Estimates, from a fitted model

For each compound: ML-estimated formation enthalpy [eV per atom]; ML-estimated shear modulus μ [GPa]; ML-estimated characteristic Debye temperature [kelvins]; ML-estimated H_V [HV]; ML-estimated volume per atom [Å³]
NaWN2 is -0.65, 106, 461, 1219, 11.41
Er5Zr5Si7 is -0.89, 70, 369, 724, 20.3
K2Si0.7Pd0.3F6 is -3.07, 13.1, 276, 189, 14.81
RhI13 is -0.10, 5.6, 100, 69, 42.1
Sr2P (R-3m) is -0.99, 14.2, 212, 189, 35.5
ScTi2H5 is -0.54, 54, 613, 608, 8.44
Zn2SiPtO5 is -1.95, 52, 391, 770, 11.46
Si4F is -0.61, 40.2, 480, 720, 17.91
Ho5Sn9Pt6Rh3 is -0.95, 41.8, 226, 478, 20.4
Y4PBe is -0.67, 39.1, 314, 378, 24.5
Gd2SeS2 is -2.35, 33.3, 255, 287, 24.7
Rb3TmAl3 is -0.10, 8.0, 162, 131, 38.5
PbRe3 is 0.45, 68, 212, 554, 16.55
NdB66 is -0.14, 175, 1194, 3489, 7.73
Mn4Ga11 (P-1) is -0.16, 54, 351, 462, 15.27
Y11Co4Ge9 is -0.84, 55, 346, 654, 21.1